Surrogate-model predictions

When YCo<sub>5</sub>(11-21) (P6/mmm)/BaPd(010) (Cmcm) is calculated with ML-estimated r2SCAN+rVV10, the work per unit area to separate the interface into two free surfaces is 2 J/m2. We ran ML-estimated r2SCAN+rVV10 on I4/mmm NbGa3(001) on I4/mmm Pt2Si(100) and found that its work per unit area to separate the interface into two free surfaces is 2.9 J/m2. When CoSi(100) (P2<sub>1</sub>3)/Ar(111) (Fm-3m) is calculated with ML-estimated r2SCAN+rVV10 (remark: this method failed a lab check: work of separation), the work per unit area to separate the interface into two free surfaces is 0.2 J/m2. When LaRh(010) (Cmcm)/YSi(010) (Cmcm) is calculated with ML-estimated r2SCAN+rVV10, the work per unit area to separate the interface into two free surfaces is 2 J/m2. We ran ML-estimated r2SCAN+rVV10 on Ti(0001) (P6<sub>3</sub>/mmc)/Rh(100) (Fm-3m) and found that its work per unit area to separate the interface into two free surfaces is 6.6 J/m2. When PtS(101) (P4<sub>2</sub>/mmc)/BiAlO<sub>3</sub>(11-20) (R3c) is calculated with ML-estimated r2SCAN+rVV10, the work per unit area to separate the interface into two free surfaces is 0.9 J/m2. When TaRu(101) (P4/mmm)/FeAl<sub>3</sub>Si<sub>2</sub>(001) (Pbcn) is calculated with ML-estimated r2SCAN+rVV10, the work per unit area to separate the interface into two free surfaces is 3.9 J/m2. When CoPt(101) (P4/mmm)/BiF<sub>3</sub>(010) (Pnma) is calculated with ML-estimated r2SCAN+rVV10 (remark: this method failed a lab check: work of separation), the work per unit area to separate the interface into two free surfaces is 0.5 J/m2.